compound  symmetry  method  IR intensity of the most intense mode [km/mol]
sodium arsenide (NaAs)  P2_12_12_1, orthorhombic  ML-r2SCAN+rVV10 and r2SCAN  51
LaPdSbO6  P-31c, trigonal  ML-r2SCAN and HSE06  2816
Cs5AlIn2NiTe9  P-1, triclinic  ML-r2SCAN+rVV10 and PBEsol+U  303
silver magnesium scandium fluoride (AgMgScF6)  P-31c, trigonal  ML-DFT (r2SCAN)  964
Ca3FeAl4O10  Imm2  ML-DFT (r2SCAN)  1378
Li5Er4Si4O16F  I-4, tetragonal  ML-DFT (r2SCAN)  3422
Ca3Al2SnHg4Te12Pb2  I-4  ML-r2SCAN+rVV10 and r2SCAN  934
TlPbBiMg3In2O12  R3  ML-DFT (r2SCAN)  2854
Sr3ZnIrO6  R-3c  ML-PBEsol+U  1694
niobium oxide (Nb2O5)  C2/c, monoclinic  ML-DFT (r2SCAN)  3113
Ni2(BO3)(OH)  P21  ML-DFT (r2SCAN)  1372
sodium lithium beryllium fluoride (Na3LiBe2F8)  C2/m, monoclinic  ML-DFT (r2SCAN)  797
BeAl2Se4  I-4  ML-DFT (r2SCAN)  989
NiMo2O4  Pmmn  ML-r2SCAN+U and HSE06  1105
BaBi2Te4  R-3m  ML-r2SCAN+rVV10 and r2SCAN  1050
Al4In2GeO11  P2_1, monoclinic  ML-DFT (r2SCAN)  1268
K3OCl  Pnma, orthorhombic  ML-r2SCAN+rVV10 and r2SCAN  282
calcium potassium fluoride (CaKF4)  P1, triclinic  ML-r2SCAN and HSE06  273
LaMoSbO6  P-42_1m, tetragonal  ML-DFT (r2SCAN)  2323
K3CuCl5  I4/mcm  ML-r2SCAN+rVV10 and r2SCAN  218
copper tantalum oxide (Cu2TaO4)  Pccn, orthorhombic  ML-DFT (r2SCAN)  1291
SrMgBiAsO5  P-1, triclinic  ML-DFT (r2SCAN)  824
Sn2Ge5MoO12  P312, trigonal  ML-r2SCAN+rVV10 and r2SCAN  3633
aluminum niobium oxide (AlNbO4)  Cm, monoclinic  ML-DFT (r2SCAN)  1386